Estimates for ideal, clean interfaces

Formula & Theory & Remark & Result \\
\hline
P$\bar{3}$1c Ti$_6$O(0001)/Fd$\bar{3}$m Pd$_{13}$Te$_3$(111) & ML-estimated r2SCAN+rVV10 & - & work per unit area to separate the interface into two free surfaces 4.53 J/m^2 \\
P$\bar{6}$2m Pt$_2$Ge(10$\bar{1}$0)/I4$_1$/a CaZnF$_4$(112) & ML-estimated r2SCAN+rVV10 & this method failed a lab check: work of separation & work per unit area to separate the interface into two free surfaces 0.69 J/m^2 \\
Fm$\bar{3}$m Ag(100)/C2/m Sc$_2$Si$_2$O$_7$(010) & ML-estimated r2SCAN+rVV10 & this method failed a lab check: work of separation & work per unit area to separate the interface into two free surfaces 0.77 J/m^2 \\
Pbcn FeAl$_3$Si$_2$(001)/Pbcn Rh$_2$S$_3$(100) & ML-estimated r2SCAN+rVV10 & this method failed a lab check: work of separation & work per unit area to separate the interface into two free surfaces 2.93 J/m^2 \\
Cmcm ScGe$_2$(010)/R32 Ni$_3$Se$_2$(10$\bar{1}$1) & ML-estimated r2SCAN+rVV10 & - & work per unit area to separate the interface into two free surfaces 1.89 J/m^2 \\
R32 Ni$_3$S$_2$(01$\bar{1}$2)/Cmcm TiSi$_2$(021) & ML-estimated r2SCAN+rVV10 & - & work per unit area to separate the interface into two free surfaces 2.67 J/m^2 \\
Sr(111) on N-ended TaN(0001) (tungsten carbide structure) & ML-estimated r2SCAN+rVV10 & this method has passed no lab check, and failed one on pairs that react & reversible work per unit area to separate the interface into two free surfaces 3.58 J/m^2 \\
Fd$\bar{3}$m YNi$_2$(110)/Fm$\bar{3}$m ScB$_{12}$(110) & ML-estimated r2SCAN+rVV10 & - & work per unit area to separate the interface into two free surfaces 4.73 J/m^2 \\
Fm$\bar{3}$m LuS(100)/P2$_1$3 FeSi(100) & ML-estimated r2SCAN+rVV10 & this method failed a lab check: work of separation & work per unit area to separate the interface into two free surfaces 2.53 J/m^2 \\
Pm-3m TbHg(111) on Pnnm InS(010) & ML-estimated r2SCAN+rVV10 & this method failed a lab check: work of separation & work per unit area to separate the interface into two free surfaces 2.99 J/m^2 \\
Im$\bar{3}$m Li(110)/P6/mmm LaCu$_2$(0001) & ML-estimated r2SCAN+rVV10 & - & work per unit area to separate the interface into two free surfaces 1.85 J/m^2 \\
Fd$\bar{3}$m ZnGa$_2$O$_4$(100)/Pnma BiCuS$_2$(001) & ML-estimated r2SCAN+rVV10 & - & work per unit area to separate the interface into two free surfaces 1.17 J/m^2 \\
P2$_1$2$_1$2$_1$ BaGeO$_3$(001)/Fd$\bar{3}$m Ge(111) & ML-estimated r2SCAN+rVV10 & - & work per unit area to separate the interface into two free surfaces 0.67 J/m^2 \\
Fd$\bar{3}$m ZnRh$_2$O$_4$(100)/Pm$\bar{3}$m RbGeI$_3$(100) & ML-estimated r2SCAN+rVV10 & - & work per unit area to separate the interface into two free surfaces 0.93 J/m^2 \\
Cmcm ZrGe$_2$(001)/Im$\bar{3}$m Nb(100) & ML-estimated r2SCAN+rVV10 & - & work per unit area to separate the interface into two free surfaces 3.49 J/m^2 \\
P6$_3$/mmc Cd(0001)/Pm$\bar{3}$m ScRh$_3$(111) & ML-estimated r2SCAN+rVV10 & - & work per unit area to separate the interface into two free surfaces 2.6 J/m^2 \\
P6/mmm SrAg$_5$(0001)/P3$_1$21 GaPO$_4$(0001) & ML-estimated r2SCAN+rVV10 & this method failed a lab check: work of separation & work per unit area to separate the interface into two free surfaces 2.28 J/m^2 \\
Fm$\bar{3}$m Ni(100)/Im$\bar{3}$m V(100) & ML-estimated r2SCAN+rVV10 & - & work per unit area to separate the interface into two free surfaces 4.8 J/m^2 \\
Pbcn V$_2$C(010)/I4/mmm Sr$_2$ZnN$_2$(110) & ML-estimated r2SCAN+rVV10 & this method failed a lab check: work of separation & work per unit area to separate the interface into two free surfaces 3.13 J/m^2 \\
Pm-3m HoTl(111) on 6H SiC(0001)B & ML-estimated r2SCAN+rVV10 & this method failed a lab check: work of separation & work per unit area to separate the interface into two free surfaces 3.68 J/m^2 \\
Fm$\bar{3}$m Na$_2$Se(111)/F$\bar{4}$3m ZnSe(111)A & ML-estimated r2SCAN+rVV10 & - & work per unit area to separate the interface into two free surfaces 0.52 J/m^2 \\
P$\bar{3}$m1 Ta$_2$C(01$\bar{1}$1)/Pm$\bar{3}$m NdCd(110) & ML-estimated r2SCAN+rVV10 & - & work per unit area to separate the interface into two free surfaces 2.55 J/m^2 \\
Fm$\bar{3}$m Co$_2$FeSi(110)/P4/mbm Mo$_3$B$_2$(100) & ML-estimated r2SCAN+rVV10 & - & work per unit area to separate the interface into two free surfaces 4.87 J/m^2 \\
P6$_3$/mmc Tl(0001)/R$\bar{3}$m BaSiF$_6$(11$\bar{2}$0) & ML-estimated r2SCAN+rVV10 & this method failed a lab check: work of separation & work per unit area to separate the interface into two free surfaces 0.29 J/m^2 \\